compound, functional, remark, Young's modulus [GPa]
amorphous 69Ta2O5-17Al2O3-14Y2O3 (mol%), ML-r2SCAN+rVV10, a learned potential made the glass, 98
a-Ge19Sb10Te71, ML-r2SCAN+rVV10, a learned potential made the glass, 20.6
amorphous Si55Al33P12 oxide, ML-r2SCAN+rVV10, a learned potential made the glass, 73
a-Pt76N15Ta9, ML-r²SCAN, a learned potential made the glass; the modulus is about 15% above a fully relaxed glass's, 113
amorphous 52.6HfO2-42.1ZrO2-5.3Ta2O5 (mol%), ML-r2SCAN+rVV10, a learned potential made the glass, 140
amorphous 93SiO2-7Ga2O3 (mol%), ML-r2SCAN+rVV10, a learned potential made the glass, 65
amorphous Co85Fe10B5, ML-r²SCAN, a learned potential made the glass; the modulus is about 15% above a fully relaxed glass's, 156
amorphous 42.7Al2O3-47.3WO3-9.9Ga2O3 (mol%), ML-r2SCAN+rVV10, a learned potential made the glass, 81
amorphous Fe51Mn33Te12Mo4, ML-r²SCAN, a learned potential made the glass; the modulus is about 15% above a fully relaxed glass's, 96
amorphous 68.1Nb2O5-31.9BaO (mol%), ML-r2SCAN+rVV10, a learned potential made the glass, 58
amorphous 79ZnO-21HfO2 (mol%), ML-r2SCAN+rVV10, a learned potential made the glass, 99
amorphous Pt83B9Zr8 oxide, ML-r2SCAN+rVV10, a learned potential made the glass, 78
amorphous B46Si29Ga25 oxide, ML-r2SCAN+rVV10, a learned potential made the glass, 46.3
amorphous 37.9Li2O-41.4SnO2-20.7SiO2 (mol%), ML-r2SCAN+rVV10, a learned potential made the glass, 92
amorphous Si89Ba11 oxynitride with 33% N, ML-r2SCAN+rVV10, a learned potential made the glass, 99
amorphous Sn73Co21Ge6 oxide, ML-r2SCAN+rVV10, a learned potential made the glass, 122
amorphous 37MgO-33SrO-30SiO2 (mol%), ML-r2SCAN+rVV10, a learned potential made the glass, 78
a-N84Si16 (mass density 3.016 g cm⁻³), ML-r2SCAN+rVV10, a learned potential made the glass, 353
a-Ca0.61Ba0.39O0.703N0.198, ML-r2SCAN+rVV10, a learned potential made the glass, 46.0
amorphous 86P2O5-14Bi2O3 (mol%), ML-r2SCAN+rVV10, a learned potential made the glass, 52.7
amorphous Mg69Si22Ge9 oxide, ML-r2SCAN+rVV10, a learned potential made the glass, 112
amorphous Ti73Zr27 alloy, ML-r²SCAN, a learned potential made the glass; the modulus is about 15% above a fully relaxed glass's, 77
amorphous 37.9Al2O3-53.8SiO2-8.3MgO (mol%), ML-r2SCAN+rVV10, a learned potential made the glass, 106
a-C66Si34 (mass density 2.180 g cm⁻³), ML-r2SCAN+rVV10, a learned potential made the glass, 166
amorphous Fe69Nb17B14, ML-r²SCAN, a learned potential made the glass; the modulus is about 15% above a fully relaxed glass's, 154
a-S16Ge11Se67Te6, ML-r2SCAN+rVV10, a learned potential made the glass, 12.3
amorphous 72.5TiO2-23.8HfO2-3.6Nb2O5 (mol%), ML-r2SCAN+rVV10, a learned potential made the glass, 127
amorphous Pt61La39 alloy, ML-r²SCAN, a learned potential made the glass; the modulus is about 15% above a fully relaxed glass's, 63
amorphous Ge30Te57Se13, ML-r2SCAN+rVV10, a learned potential made the glass, 20.2
a-Ge36Ga25Te39, ML-r2SCAN+rVV10, a learned potential made the glass, 44.2
a-Si79H21 (mass density 2.056 g cm⁻³), ML-r2SCAN+rVV10, a learned potential made the glass, 84
amorphous Ni47Hf28Fe25 alloy, ML-r²SCAN, a learned potential made the glass; the modulus is about 15% above a fully relaxed glass's, 119